# Output of a DFT surrogate for known or invented materials (not calculations)

We ran ML-r2SCAN+rVV10 on amorphous As0.23Sb0.18Se0.59 (remark: a learned potential made the glass) and found that its Young's modulus of elasticity is 16.7 GPa.
When amorphous P84Li16 oxide is calculated with ML-r2SCAN+rVV10 (remark: a learned potential made the glass), the Young's modulus of elasticity is 51.6 GPa.
When amorphous Zr0.65Ga0.18In0.14Sn0.03O1.84 is calculated with ML-r2SCAN+rVV10 (remark: a learned potential made the glass), the Young's modulus of elasticity is 131 GPa.
We ran ML-r2SCAN+rVV10 on amorphous Mg0.44Sb0.08S0.48 (remark: a learned potential made the glass) and found that its Young's modulus of elasticity is 54 GPa.
When amorphous As76K24 oxide is calculated with ML-r2SCAN+rVV10 (remark: a learned potential made the glass), the Young's modulus of elasticity is 31.3 GPa.
We ran ML-r2SCAN+rVV10 on amorphous Al0.22C0.68N0.1 (2.802 g/cc) (remark: a learned potential made the glass) and found that its Young's modulus of elasticity is 324 GPa.
We ran ML-r2SCAN+rVV10 on amorphous silicon aluminum titanium oxynitride (Al/(Si+Al+Ti) = 0.47, Ti/(Si+Al+Ti) = 0.04, N/(N+O) = 0.05) (remark: a learned potential made the glass) and found that its Young's modulus of elasticity is 104 GPa.
We ran ML-r2SCAN+rVV10 on amorphous Si0.42Hf0.32Zr0.22Ti0.04O2 (remark: a learned potential made the glass) and found that its Young's modulus of elasticity is 96 GPa.